{"formula": "CoBiSbO6", "sg": "#149", "xc": "ML-r2SCAN+U", "interband ε2 (3 eV)": 2.87}
{"formula": "Nd3Pd6Sb5", "sg": "I41/amd", "xc": "ML-r²SCAN", "interband ε2 (5 eV)": 7.77}
{"formula": "AuPt4NiCa6", "sg": "#147", "xc": "ML-r²SCAN", "highest plasma frequency [eV]": 3.00}
{"formula": "Bi3Ni3NbMg2", "sg": "#9", "xc": "ML-r2SCAN shifted to the HSE06 gap", "refractive index at 589 nm": 4.30}